Machine-learning estimates, not calculations

At the surrogate r2SCAN+rVV10 level, the cubic ScPt$_3$(111)/tetragonal CoPt(100) interface shows a work of separation of 3.7 J/m².
At the surrogate r2SCAN+rVV10 level, Fm-3m Co2FeSi(111) on P63/mmc Tb(10-11) shows a work of separation of 3.8 J/m².
At the surrogate r2SCAN+rVV10 level, Pd(001) on Sn-ended CaSnO3(010) (orthorhombic perovskite structure) (remark: this method failed a lab check: a work of adhesion's change between two substrates) shows a work of separation of 2 J/m².
At the surrogate r2SCAN+rVV10 level, the body-centered cubic Li(100)/cubic BaSe(100) interface (remark: this method failed a lab check: work of separation) shows a work of separation of 0.5 J/m².
According to surrogate r2SCAN+rVV10, the hexagonal AuSn(10$\bar{1}$1)/tetragonal LaOF(101) interface (remark: this method failed a lab check: work of separation) has a work of separation of 0.7 J/m².
According to surrogate r2SCAN+rVV10, Pmmn Cu3Al(100) on I4/mcm V5Si3(101) has a work of separation of 3.4 J/m².
At the surrogate r2SCAN+rVV10 level, the KCl(110) (rock salt structure)–La(001) interface (remark: this method failed a lab check: a work of adhesion's change between two substrates) shows a work of separation of 0.6 J/m².
At the surrogate r2SCAN+rVV10 level, the BaO-terminated BaSnO$_3$(001) (cubic perovskite structure)–TiAl(101) interface (remark: this method failed a lab check: a work of adhesion's change between two substrates) shows a work of separation of 1.2 J/m².
According to surrogate r2SCAN+rVV10, Al3Sc(111) on TiB(101) (FeB structure) (remark: this method has passed no lab check, and failed one on pairs that react) has a work of separation of 3.3 J/m².
At the surrogate r2SCAN+rVV10 level, the tetragonal Mo$_2$B(101)/cubic MgS(100) interface (remark: this method failed a lab check: work of separation) shows a work of separation of 1.9 J/m².
At the surrogate r2SCAN+rVV10 level, Fm-3m ZrN(100) on P-3m1 Cs2PtC2(11-20) (remark: this method failed a lab check: work of separation) shows a work of separation of 1 J/m².
According to surrogate r2SCAN+rVV10, the rutile-type IrO$_2$(100)/cubic InAs(110) interface (remark: this method failed a lab check: work of separation) has a work of separation of 1.9 J/m².